Compound  Theory  Remark  Mass density [g/cc]
silicon germanium titanium oxide glass (Si<sub>0.73</sub>Ge<sub>0.15</sub>Ti<sub>0.12</sub>O<sub>2</sub>)  ML-r2SCAN+rVV10  a learned potential made the glass  2.53
amorphous Sb17As5Ge61S17  ML-r2SCAN+rVV10  a learned potential made the glass  4.99
Te-Se-Al glass (39 at.% Se and 17 at.% Al, balance Te)  ML-r2SCAN+rVV10  a learned potential made the glass  4.86
Co-P-Nb-B glass (16 at.% P, 13 at.% Nb and 8 at.% B, balance Co)  ML-r²SCAN  a learned potential made the glass  8.09
W-B-Cr glass (23 at.% B and 8 at.% Cr, balance W)  ML-r²SCAN  a learned potential made the glass  16.32
amorphous Ge39Ti28La19Ta14 oxide  ML-r2SCAN+rVV10  a learned potential made the glass  5.18
Ti-Zr-Fe glass (44 at.% Zr and 2 at.% Fe, balance Ti)  ML-r²SCAN  a learned potential made the glass  5.63
SiHfON glass (19.1 at.% Si, 18.3 at.% Hf, 38.2 at.% O and 24.4 at.% N)  ML-r2SCAN+rVV10  a learned potential made the glass  6.34